1. Cu₃Al₉Sc₄Cs₂O₂₂ (P2₁2₁2): an ML model of an optimally tuned hybrid with spin-orbit coupling predicted VBM–CBM gap 4.87 eV
2. TiCdN₂ (I-42d): ML-GW (G0W0 from r2SCAN) predicted VBM–CBM gap 2.67 eV